Approximate values from a learned model for materials that may not exist:

melt-quenched amorphous (P₂O₅)₀.₅₀₄(TiO₂)₀.₃₇₄(La₂O₃)₀.₁₂₂ / ML-r²SCAN (remark: a learned potential made the glass) / total dielectric constant (electronic + ionic): 10.6
amorphous Zr64Li36 oxide / ML-r²SCAN (remark: a learned potential made the glass) / total dielectric constant (electronic + ionic): 19.9
amorphous In46Zn30Sn24 oxide / ML-r²SCAN (remark: a learned potential made the glass) / total dielectric constant (electronic + ionic): 15.4
melt-quenched amorphous (Ga₂O₃)₀.₂₄₂(ZnO)₀.₃₁₁(MgO)₀.₂₆₁(SnO₂)₀.₁₈₆ / ML-r²SCAN (remark: a learned potential made the glass) / total dielectric constant (electronic + ionic): 12.2
melt-quenched amorphous (La₂O₃)₀.₄₈₆(Al₂O₃)₀.₃₁₅(TeO₂)₀.₁₉₈ / ML-r²SCAN (remark: a learned potential made the glass) / total dielectric constant (electronic + ionic): 18.5
amorphous Si51Al34P15 oxide / ML-r²SCAN (remark: a learned potential made the glass) / total dielectric constant (electronic + ionic): 4.59
melt-quenched amorphous (La₂O₃)₀.₂₉₁(Al₂O₃)₀.₂₈₃(SiO₂)₀.₄₂₅ / ML-r²SCAN (remark: a learned potential made the glass) / total dielectric constant (electronic + ionic): 12.9
melt-quenched amorphous Ge₀.₇₄Lu₀.₂₆O₁.₁₁₇N₀.₅₀₂ / ML-r²SCAN (remark: a learned potential made the glass) / total dielectric constant (electronic + ionic): 11.6
melt-quenched amorphous Ge₂₈As₃₈Se₃₄ / ML-r²SCAN (remark: a learned potential made the glass) / total dielectric constant (electronic + ionic): 14.3
amorphous Sn68P21La11 oxide / ML-r²SCAN (remark: a learned potential made the glass) / total dielectric constant (electronic + ionic): 13.1
melt-quenched amorphous (In₂O₃)₀.₆₈(La₂O₃)₀.₁₆(Ga₂O₃)₀.₁₆ / ML-r²SCAN (remark: a learned potential made the glass) / total dielectric constant (electronic + ionic): 16.9
melt-quenched amorphous (Al₂O₃)₀.₅₅(ZnO)₀.₃₁(SiO₂)₀.₁₄ / ML-r²SCAN (remark: a learned potential made the glass) / total dielectric constant (electronic + ionic): 8.7
melt-quenched amorphous (HfO₂)₀.₄₁₇(ZrO₂)₀.₃₉₃(Ta₂O₅)₀.₁₉ / ML-r²SCAN (remark: a learned potential made the glass) / total dielectric constant (electronic + ionic): 20.5
melt-quenched amorphous Ge₄₀As₃₃Se₂₇ / ML-r²SCAN (remark: a learned potential made the glass) / total dielectric constant (electronic + ionic): 19.2
melt-quenched amorphous (SiO₂)₀.₆₉₄(B₂O₃)₀.₁(P₂O₅)₀.₀₇₆(MgO)₀.₁₂₉ / ML-r²SCAN (remark: a learned potential made the glass) / total dielectric constant (electronic + ionic): 4.27
amorphous Te41Si39S20 / ML-r²SCAN (remark: a learned potential made the glass) / total dielectric constant (electronic + ionic): 9.1
melt-quenched amorphous (In₂O₃)₀.₃₈(BaO)₀.₃₃₆(HfO₂)₀.₂₀₄(Al₂O₃)₀.₀₈ / ML-r²SCAN (remark: a learned potential made the glass) / total dielectric constant (electronic + ionic): 15.0
melt-quenched amorphous Si₅₇C₄₃ (at.%, 2.513 g/cm3) / ML-r²SCAN (remark: a learned potential made the glass) / total dielectric constant (electronic + ionic): 13.8
melt-quenched amorphous (In₂O₃)₀.₄₁₉(SiO₂)₀.₃₃₈(SnO₂)₀.₁₉₁(Al₂O₃)₀.₀₅₁ / ML-r²SCAN (remark: a learned potential made the glass) / total dielectric constant (electronic + ionic): 12.3
melt-quenched amorphous (SiO₂)₀.₇₅(Li₂O)₀.₀₈₇(ZrO₂)₀.₁₆₃ / ML-r²SCAN (remark: a learned potential made the glass) / total dielectric constant (electronic + ionic): 6.11
melt-quenched amorphous (SiO₂)₀.₈₂₃(CaO)₀.₁₃₅(Al₂O₃)₀.₀₄₂ / ML-r²SCAN (remark: a learned potential made the glass) / total dielectric constant (electronic + ionic): 5.16
amorphous Si54Y20Nb15W11 oxide / ML-r²SCAN (remark: a learned potential made the glass) / total dielectric constant (electronic + ionic): 8.4
amorphous Si47Ti20Li17B16 oxide / ML-r²SCAN (remark: a learned potential made the glass) / total dielectric constant (electronic + ionic): 6.57
melt-quenched amorphous (SiO₂)₀.₇₃(B₂O₃)₀.₁₂₄(MgO)₀.₁₄₆ / ML-r²SCAN (remark: a learned potential made the glass) / total dielectric constant (electronic + ionic): 4.38
melt-quenched amorphous La₀.₅₅Zr₀.₃₄Hf₀.₁₁O₁.₄₃₂N₀.₁₉₅ / ML-r²SCAN (remark: a learned potential made the glass) / total dielectric constant (electronic + ionic): 25.2
melt-quenched amorphous Sn₆Ge₂₈Sb₁₃Se₅₃ / ML-r²SCAN (remark: a learned potential made the glass) / total dielectric constant (electronic + ionic): 23.2
amorphous Zn62Si20Sn18 oxide / ML-r²SCAN (remark: a learned potential made the glass) / total dielectric constant (electronic + ionic): 11.4
amorphous Sb47Sn42Zn11 oxide / ML-r²SCAN (remark: a learned potential made the glass) / total dielectric constant (electronic + ionic): 14.6
amorphous Sb31Si17Te52 / ML-r²SCAN (remark: a learned potential made the glass) / total dielectric constant (electronic + ionic): 23.9
melt-quenched amorphous (HfO₂)₀.₉₄₂(Al₂O₃)₀.₀₃₇(Ta₂O₅)₀.₀₂₁ / ML-r²SCAN (remark: a learned potential made the glass) / total dielectric constant (electronic + ionic): 18.7
amorphous Ge24Si5Te71 / ML-r²SCAN (remark: a learned potential made the glass) / total dielectric constant (electronic + ionic): 23.7
melt-quenched amorphous (HfO₂)₀.₆₅₅(Al₂O₃)₀.₁₇(SiO₂)₀.₁₇₅ / ML-r²SCAN (remark: a learned potential made the glass) / total dielectric constant (electronic + ionic): 13.3